# Estimates from a network trained on simulations for materials that may not exist (not calculations)

## N1 Si1 Ti2 (P6_3/mmc), neutral N vacancy, under nitrogen-rich conditions
ML-DFT (r2SCAN) results
E_form: 4.27 eV

## Hf1 N1 Zr3 (Pmn2_1), neutral N vacancy, under nitrogen-rich conditions
ML-DFT (r2SCAN) results
E_form: 4.25 eV

## PbTeSe (P213), neutral Se vacancy, Se-rich
ML-DFT (r2SCAN) results
E_form: 0.98 eV

## Al2 Mg1 O6 Te1 (C2/c), neutral O vacancy, under oxygen-rich conditions
ML-DFT (r2SCAN) results
E_form: 4.24 eV

## Nb2 O5 Sr2 (I4/mmm), neutral Nb vacancy, under niobium-rich conditions
ML-DFT (r2SCAN) results
E_form: 1.22 eV

## Ba2 O6 Po1 Zn1 (Fm-3m), neutral O vacancy, under oxygen-rich conditions
ML-DFT (r2SCAN) results
E_form: 1.17 eV

## La1 Pd2 Zn9 (I4_1/amd), neutral Zn vacancy, under zinc-rich conditions
ML-DFT (r2SCAN) results
E_form: 1.02 eV

## Be1 Nb3 Pt1 Rb6 Se12 (C2/c), neutral Rb vacancy, under rubidium-rich conditions
ML-r²SCAN+rVV10 results
E_form: 3.36 eV